B6 Ba6 Mg1 O18 Zr1 [R$\bar{3}$, #148] was studied in ML-DFT-HSE06, where its predicted band gap equals 6.02 eV.

melt-quenched amorphous Ta$_{2}$O$_{5}$–Al$_{2}$O$_{3}$–Nb$_{2}$O$_{5}$ (48 mol% Ta$_{2}$O$_{5}$, 26 mol% Al$_{2}$O$_{3}$, 26 mol% Nb$_{2}$O$_{5}$) was studied in ML-DFT-r2SCAN (remark: a learned potential made the glass), where its static dielectric constant equals 15.4.

Ca2 La1 Se3 [P$\bar{3}$m1, #164] was studied in ML-r2SCAN+rVV10, where its plasma frequency equals 2.85 eV.

Ru at infinite dilution in Bi [R$\bar{3}$m, #166] was studied in ML-r2SCAN+rVV10, where its heat of solution from its element equals 2.42 eV.